About these data: all values are estimated by a machine-learned model of the named method and are neither calculated nor measured. Some random noise has been added.

Within the surrogate r²SCAN approximation, the energy of segregation (dopant at the optimal interface site minus dopant in the semiconductor) for one H atom in an interstitial position at the boundary between SiGe(100) and a film of NbGa3 (remark: an idealized interface) takes the value -1.1 eV.
Method: surrogate r²SCAN; property: dopant segregation energy; structure: interstitial H where Mo3Ga meets Si(111) (remark: an idealized interface); value: about -0.9 eV.
Note that the surrogate r²SCAN segregation energy (negative when the best interface site is more stable than a site inside the semiconductor) for interstitial Na located at the Si3Ge(001)/a-Sc2O3 boundary (remark: an idealized interface; a learned potential made the glass) is -3.3 eV.
In this work, the dopant segregation energy (best interface site relative to the semiconductor interior, negative if the interface is preferred) for the C interstitial at the interface of Y3Si5 on Ge(110) (remark: an idealized interface) at the surrogate r²SCAN level is about -3.6 eV.
The entry for a single Mg atom replacing Si at the interface between HfNi2Si2 and Si(111) (remark: an idealized interface) records the surrogate r²SCAN segregation energy (best interface site versus semiconductor bulk, negative values favour pile-up) as -2.77 eV.
In surrogate r²SCAN, the segregation energy per dopant atom associated with the Au interstitial in the interfacial region of NbAu2/Si(100) (remark: an idealized interface) is -1.66 eV.
Applied to substitutional In on the Si site at the boundary between SiGe(100) and a film of YGe (CrB type) (remark: an idealized interface), surrogate r²SCAN gives the segregation energy per atom (most stable interface position minus a position inside the semiconductor) as -1.0 eV.
If surrogate r²SCAN is used for an extra S atom between lattice sites at the interface between La and Si(111) (remark: an idealized interface), the resulting segregation energy (minimum dopant energy over interface sites minus its energy within the semiconductor) is about -5.0 eV.
Modelling one Sc atom in an interstitial position at the Si(100) face beneath a layer of Pb (fcc) (remark: an idealized interface) with surrogate r²SCAN, one finds that the energy of segregation (dopant at the optimal interface site minus dopant in the semiconductor) is -2.14 eV.
Question: For an extra Zr atom between lattice sites where a-Al0.6Si0.4O1.7 meets Si(100) (remark: an idealized interface; a learned potential made the glass), what is the segregation energy (final minus initial energy as the dopant leaves the semiconductor interior for the best interface site) in surrogate r²SCAN? Answer: -0.2 eV.
Modelling Sb at a site normally held by Ge at the boundary between Ge(100) and a film of Li (bcc) (remark: an idealized interface) with surrogate r²SCAN, one finds that the segregation energy (dopant energy at the best interface site minus that inside the semiconductor) is -1.9 eV.
Using surrogate r²SCAN, we find that the segregation energy (final minus initial energy as the dopant leaves the semiconductor interior for the best interface site) for Se occupying one Si site at an interface site in the Hf2Au (relaxed from COD 1510176)/Si(110) stack (remark: an idealized interface) is -2.2 eV.
Next is the F interstitial at the interface of Pb on Si(100) (remark: an idealized interface), where surrogate r²SCAN puts the segregation energy (minimum dopant energy over interface sites minus its energy within the semiconductor) at about -2.6 eV.
Going by surrogate r²SCAN, the interface segregation energy (referenced to the dopant inside the semiconductor, negative if the best interface site attracts it) for As on the Si sublattice at the interface of Hf3Si2 on Si(111) (remark: an idealized interface) should be -1.14 eV.
Q: What is the surrogate r²SCAN segregation energy for C substituting for Si at the interface between a-Mg0.8Al0.2O1.1 and Si(100) (remark: an idealized interface; a learned potential made the glass)? A: -1.1 eV.
The entry for interstitial Cl at the plane of contact between RhSi (FeSi type) and SiGe(100) (remark: an idealized interface) records the surrogate r²SCAN interface segregation energy as -2.4 eV.
In surrogate r²SCAN, the segregation energy (minimum dopant energy over interface sites minus its energy within the semiconductor) associated with the Ru_i defect at the boundary between Si(100) and a film of Mg (remark: an idealized interface) is -2.08 eV.
System: one Cl atom in an interstitial position located at the Ge(100)/V5Si3 (relaxed from COD 1539602) boundary (remark: an idealized interface); functional: surrogate r²SCAN; segregation energy (final minus initial energy as the dopant leaves the semiconductor interior for the best interface site): about -3.88 eV.
